Estimated by a model fitted to DFT

We ran estimated r2SCAN on interstitial I atoms in charge state -1 in Ge [Fd-3m] (diamond-cubic) and found that its activation energy for migration is 1.22 eV. When W replacing a Ce atom next to the Ce vacancy in fluorite CeO2 is calculated with estimated HSE06, the pair binding energy (W_Ce(+2) + v_Ce(-2) → W_Ce–v_Ce(0)) is 1.07 eV. When F on P's site next to Li on Ga's site in zinc-blende GaP [F-43m] is calculated with ML-estimated HSE06 (remark: shallow levels aren't counted), the position of the 0/-1 level above the VBM is 1.68 eV. We ran ML-estimated r2SCAN on the +1 state of Mo atom at an interstitial site in WS2 (bulk 2H) and found that its hopping barrier for long-range diffusion is 1.26 eV. When As on B's site next to interstitial Mn in zinc-blende BAs is calculated with estimated HSE06 (remark: shallow levels aren't counted), the E(+1/0) − E_VBM is 1.33 eV. When Cl occupying one Se site next to Si on the W sublattice in bulk 2H-WSe2 is calculated with ML-HSE06, the binding energy associated with Cl_Se(+1) + Si_W(-1) → Cl_Se–Si_W(0) is 0.86 eV. We ran ML-HSE06 on a complex of silver replacing a zirconium atom and aluminum in place of one zirconium atom in Hf0.5Zr0.5O2 in hafnia's polar orthorhombic form, with Hf and Zr in alternate (001) planes (remark: shallow levels aren't counted) and found that its ε(-1/-2) − E_V is 1.37 eV. We ran surrogate HSE06 on Si substituting for N paired with a missing N atom in wurtzite AlN [P63mc] and found that its binding energy (positive if they attract) (Si_N(-1) + v_N(+1) → Si_N–v_N(0)) is 1.28 eV. When a complex of silicon in place of one oxygen atom and an extra, interstitial potassium atom in α-quartz GeO2 is calculated with surrogate HSE06, the binding energy (positive if they attract) (Si_O(-2) + K_i(+1) → Si_O–K_i(-1)) is 2.54 eV. When a complex of substitutional Be on the Hf sublattice and a Hf_i interstitial in o-HfO2 [Pca21] is calculated with surrogate HSE06, the binding energy, neutral complex from neutral partners is 9.11 eV. We ran ML-predicted HSE06 on Fe on the Si sublattice in the first coordination shell of an extra N atom between lattice sites in α-quartz SiO2 (remark: shallow levels aren't counted) and found that its E(0/-1) − E_VBM is 4.03 eV. When a single Mn interstitial immediately neighbouring the Fe-on-Ga substitution in wurtzite GaN is calculated with ML-HSE06 (remark: shallow levels aren't counted), the transition level above valence band (+1/0) is 2.21 eV. When a complex of a Ca_In substitution and Te substituting for O in bixbyite In2O3 is calculated with estimated HSE06, the binding energy of the complex formed via Ca_In(-1) + Te_O(+6) → Ca_In–Te_O(+5) is 3.17 eV. We ran ML-predicted HSE06 on a sodium interstitial beside a Te_C substitution in diamond (C) and found that its binding energy (positive if they attract) (Fermi level at mid-gap) is -0.26 eV. When the nearest-neighbour configuration of one Au atom in place of a host Si atom and Au at a site normally held by Si in diamond cubic Si is calculated with ML-estimated HSE06, the binding energy of the complex formed via Au_Si(0) + Au_Si(0) → Au_Si–Au_Si(0) is 1.57 eV. We ran ML-estimated HSE06 on one Ta atom in place of a host Hf atom adjacent to B substituting for Si in zircon-type HfSiO4 and found that its pair binding energy for a Fermi level at the conduction band's bottom is -1.15 eV. We ran surrogate HSE06 on the C interstitial as a nearest neighbour of H at an interstitial site in fluorite CaF2 and found that its binding energy (positive if they attract) (C_i(-1) + H_i(-1) → C_i–H_i(-2)) is -0.24 eV. We ran ML-estimated HSE06 on a vacancy left by a missing O atom paired with Li on the Al sublattice at nearest-neighbour distance in theta-Al2O3 [C2/m] (remark: shallow levels aren't counted) and found that its thermodynamic charge transition level (+1/0) from the valence band is 0.43 eV. We ran surrogate HSE06 on a H atom at an interstitial site beside Mg in place of one Be atom in bromellite (BeO) and found that its complex binding energy for total charge -3 is -0.28 eV. When Hf_Zn with a neighbouring V_Zn in charge state -2 in ZnS (zinc-blende) is calculated with ML-HSE06, the migration barrier is 1.7 eV. When Ti interstitial with charge +2 in ZnSe [F-43m] (zinc-blende) is calculated with surrogate HSE06, the diffusion barrier is 1.29 eV. When a vanadium atom occupying a silicon lattice site paired with an interstitial nitrogen atom in zincblende Si0.5Ge0.5 (long-range-ordered alloy) is calculated with surrogate HSE06 hybrid DFT, the complex binding energy (Fermi level in the middle of the gap, positive = bound) is 0.93 eV. When Ti substituting Si and migrating via a Si vacancy in the 0 charge state in SiC (4H) is calculated with estimated r2SCAN, the migration barrier is 4.97 eV. When the K_Zn-N_Te pair in ZnTe [F-43m] is calculated with ML-HSE06, the neutral-state association energy is 1.22 eV. When Hf on interstitial sites in the 0 charge state in CdTe (zinc-blende) is calculated with estimated r2SCAN, the rate-limiting migration barrier is 1.08 eV. We ran estimated HSE06 on the +2 state of Zr on the Ga site paired with a Ga vacancy in GaSb (zinc-blende) and found that its hopping barrier for long-range diffusion is 1.94 eV. When the Nb interstitial in charge state +3 in ZrO2 [P42/nmc] (tetragonal) is calculated with ML-HSE06, the hopping barrier for long-range diffusion is 2.32 eV. When the +2 state of Ge interstitial in BN [F-43m] (zinc-blende) is calculated with estimated HSE06, the activation energy for migration is 2.83 eV. We ran ML-HSE06 on As on the O sublattice with P on the Ti sublattice as its nearest neighbour in anatase TiO2 and found that its pair binding energy (As_O(+3) + P_Ti(+1) → As_O–P_Ti(+4)) is 1.06 eV. We ran ML-HSE06 on a nearest-neighbor pair of interstitial manganese and phosphorus on the oxygen site in rutile SnO2 [P42/mnm] (remark: shallow levels aren't counted) and found that its transition level above valence band (+1/0) is 2.53 eV. When interstitial Co atoms with charge +3 in InGaZnO4 [P2/m] (ordered crystalline) is calculated with ML-estimated r2SCAN, the rate-limiting migration barrier is 1.23 eV. When nitrogen on the oxygen site beside silver substituting for yttrium in bixbyite Y2O3 is calculated with surrogate HSE06, the energy released by the reaction Ag_Y(-2) + N_O(+2) → Ag_Y–N_O(0) is 2.42 eV.